ML estimates for real and hypothetical materials (not first-principles results):

formula & symmetry & theory & result \\
\hline
La$_2$ZnCrN & P2$_1$/m & ML-r2SCAN & formation energy per atom -0.65 eV atom⁻¹ \\
Be(0001) in contact with HfGeO$_4$(112) (scheelite type) & - & ML-r²SCAN+rVV10 with HSE06 band edges & n-type Schottky barrier height 2.25 eV \\